Within ML-r²SCAN+rVV10, SrCN2(11-20) (R-3m) on SrTe(100) (Fm-3m), coincidence cell 2 (remark: this method failed a lab check) is found to have a work of separation of 0.5 J/m².
Within ML-r²SCAN+rVV10, AgAlO2(10-10) (P63/mmc) on GaAs(110) (F-43m), coincidence cell 2 (remark: this method failed a lab check) is found to have a work of separation of 0.6 J/m².
FePt(001) (P4/mmm) on La2O3(01-11) (P-3m1) was studied in ML-r²SCAN+rVV10 (remark: this method failed a lab check), where its work of separation equals 1.5 J/m².
Within ML-r²SCAN+rVV10, WSi2(001) (I4/mmm) on YN(100) (Fm-3m) (remark: this method failed a lab check) is found to have a work of separation of 2.0 J/m².
TiN(100) (Fm-3m) on GaAs(111)B (F-43m), coincidence cell 2 was studied in ML-r²SCAN+rVV10 (remark: this method failed a lab check), where its work of separation equals 1.2 J/m².
Within ML-r²SCAN+rVV10, Pt(111) (Fm-3m) on NbSb2(001) (C2/m) (remark: this method failed a lab check) is found to have a work of separation of 4.0 J/m².
Within ML-r²SCAN+rVV10, TaB2(0001) (P6/mmm) on NaBiO3(0001) (R-3) (remark: this method failed a lab check) is found to have a work of separation of 5.8 J/m².
Within ML-r²SCAN+rVV10, Ir(100) (Fm-3m) on MnO2(100) (P42/mnm) (remark: this method failed a lab check) is found to have a work of separation of 2.8 J/m².
NbRu(111) (P4/mmm) on CoGe(100) (C2/m) was studied in ML-r²SCAN+rVV10 (remark: this method failed a lab check), where its work of separation equals 4.2 J/m².
Within ML-r²SCAN+rVV10, TiSi2(010) (Cmcm) on Zr5Al3C(0001) (P63/mcm) (remark: this method failed a lab check) is found to have a work of separation of 3.8 J/m².
Within ML-r²SCAN+rVV10, Mo2N(001) (I41/amd) on HfO2(010) (Pbca) (remark: this method failed a lab check) is found to have a work of separation of 2.8 J/m².
Within ML-r²SCAN+rVV10, TiIr3(111) (Pm-3m) on NaBiO3(0001) (R-3) (remark: this method failed a lab check) is found to have a work of separation of 3.3 J/m².